| crystal | space group | case | theory | remark | result |
|---|---|---|---|---|---|
| glassy Te20.5Zr8.9Al4.8O65.9 | - | - | ML-r²SCAN with HSE06's shift | a learned potential made the glass; this method failed a lab check | predicted E_g (Tauc) 3.8 eV |
| Ac2S2Te | R-3m, no. 166 | - | ML-r²SCAN+rVV10 | - | B_0 50 GPa |
| AsO4Ta | C2/m, no. 12 | paired O-on-Ta and Ta-on-O antisites, charge: 0 | ML-r²SCAN | - | total energy change on exchanging the positions of two nearby atoms 9.2 eV |
| Be2Hf6PbS2Si4 | Cmmm, no. 65 | - | ML-r²SCAN+rVV10 | - | rigidity modulus 78 GPa |